Learned estimates of DFT results for real and hypothetical materials (not calculations):

ML-r2SCAN meta-GGA run on (510) ZnGa3PdPt3Au24 surface [I4/mmm] finished: E_vac − E_F = 5.1 eV
ML-r2SCAN meta-GGA run on calcium sodium phosphate (NaCaPO4) [P63] finished: high-frequency dielectric constant ε_∞ (r2SCAN) = 2.6
ML-r²SCAN+U run on RbTl2Co2F7 [C2] finished: electron effective mass = 1.0 m_0
ML-HSE06 hybrid DFT run on (10-10) BaSrMgF6 surface [P-31c], from the bulk band edges finished: VBM depth below vacuum = 9.1 eV
ML-r2SCAN meta-GGA run on (21-1) Cu6Ge5 surface [C2/c] finished: surface energy σ = 0.9 J/m2
ML-r²SCAN with HSE06 band edges run on AgBiO2 [R-3m], O self-interstitial, optimal growth conditions for forming the defect (remark: further charges may be stable) finished: defect formation energy E^f for a mid-gap Fermi level = 0.6 eV
ML-r²SCAN+rVV10 run on tungsten sulfide selenide (WSeS) [P-3m1], T/K = 300 finished: κ_lat without phonon-isotope scattering = 75 W/(m K)
ML-HSE06 hybrid DFT run on Sr6Al3Se4O5 [C2] finished: clamped-ion dielectric permittivity ε(∞) = 4.5
ML-r2SCAN meta-GGA run on Ca10As4Ru9Rh9 [P2/m] finished: free-carrier plasma frequency = 3.0 eV
ML-HSE06 hybrid DFT run on CrSbSeBr [R-3m] finished: predicted energy band gap = 0.1 eV
ML-r²SCAN+rVV10 with HSE06 band edges run on CsBr (110) on ErNiSb (110) (remark: 4f levels left out) finished: valence band offset ΔE_v (positive if lower in ErNiSb) = -4.4 eV
ML-r2SCAN meta-GGA run on LiNb15N16 [Fmm2] finished: bulk modulus B = 320 GPa
ML-r²SCAN+U run on Al2V2O7 [Ama2] finished: hole effective mass = 6 m_0
ML-r²SCAN+rVV10 run on C5H11N [P21/c], (100) surface finished: surface energy σ = 0.1 J/m2
ML-r2SCAN meta-GGA run on magnesia (MgO) [P63/m], (0001) facet, from the bulk band edges finished: VBM depth below vacuum = 6.0 eV
ML-r²SCAN+U run on Al2Ga3Mo3Ir2O20 [P21/c] finished: rigidity modulus = 110 GPa
ML-r2SCAN meta-GGA run on amorphous Ga32.3La7.8Al3.5O38.3N18 (remark: a learned potential made the glass) finished: formation energy = -2.0 eV atom⁻¹
ML-r2SCAN meta-GGA run on NbMn6Rh6 [Immm] finished: free-carrier plasma frequency = 2.5 eV
ML-r2SCAN meta-GGA run on BaSn3B2Se3S4 [P212121] finished: electron effective mass = 1.0 m_0
ML-r²SCAN+rVV10 with HSE06 band edges run on La3TaO7 (110) on InNbO4 (010) finished: valence band offset ΔE_v (positive if lower in InNbO4) = 1.2 eV
ML-r²SCAN, quasi-harmonic to first order run on Zn6In2Ga4O15 [P21] finished: mean linear thermal expansion coefficient at 300 K from r2SCAN = 4 10⁻⁶/K
an ML model of a dielectric-dependent hybrid + SOC run on SrSnO3/AgTaO3 heterojunction grown on LaAl0.75Sc0.25O3(001) (remark: this method failed a lab check) finished: valence band offset ΔE_v (positive if lower in AgTaO3) = -1.4 eV
ML-r2SCAN meta-GGA run on amorphous La17.6Si16.1Zr4.6O49.3N12.3 (remark: a learned potential made the glass) finished: zero-frequency dielectric constant = 17
ML-r²SCAN+rVV10 with HSE06 band edges run on C2/m BiSe2(100) on C2221 Y3TaO7(100) finished: valence band offset ΔE_v (positive if lower in Y3TaO7) = 2.0 eV
ML-r2SCAN meta-GGA run on Eu2Ni2Hg [Cmmm] finished: predicted energy band gap = 0.0 eV
ML-r2SCAN meta-GGA run on CuKBi2Se4 [I-4] finished: ΔH_f = -0.5 eV atom⁻¹
ML-r²SCAN+rVV10 run on amorphous La21.2Sc18.8O60 (remark: a learned potential made the glass) finished: formation energy = -3.7 eV atom⁻¹
ML-r2SCAN meta-GGA run on LaYRh2In4 [Amm2] finished: ΔH_f = -0.7 eV atom⁻¹
ML-r²SCAN with HSE06 band edges run on SrLa2Al2O7 [I4/mmm], substitutional Si impurity at the Al site (remark: further charges may be stable) finished: (+1/0) charge transition level above the VBM = 4.3 eV
ML-r2SCAN meta-GGA run on Fe3Tc gate on a-ZrO2 (remark: a learned potential made the glass; this method failed a lab check) finished: metal gate effective work function = 4.3 eV
ML-HSE06 + SOC run on In0.75Ga0.25Sb/GaSb heterojunction grown on InP(110) (remark: this method failed a lab check) finished: valence band offset ΔE_v (positive if lower in GaSb) = 0.3 eV
ML-r²SCAN+rVV10 run on monolayer GaSe on Os(0001) finished: work per unit area to rigidly separate the interface = 1.0 J/m2